ML estimates for real and hypothetical materials (not calculations)

With ML-r²SCAN+rVV10 with HSE06 band edges, we obtain for a cubic HfRu(100)/rhombohedral ScBO3(10-14) Schottky contact (remark: this method failed a lab check) an electron barrier of 1.43 eV.
With ML-r²SCAN+rVV10 with HSE06 band edges, we obtain for a hexagonal NbSe2(0001)/rhombohedral Sb2Te3(0001) Schottky contact (remark: this method failed a lab check) an electron barrier of 0.32 eV.
With ML-r²SCAN+rVV10 with HSE06 band edges, we obtain for a body-centered cubic Na(110)/monoclinic TaON(111) Schottky contact (remark: this method failed a lab check) an electron barrier of 0.29 eV.
With ML-r²SCAN+rVV10 with HSE06 band edges, we obtain for an A15 W(100)/cubic LaAlO3(110) Schottky contact (remark: this method failed a lab check) an electron barrier of 0.81 eV.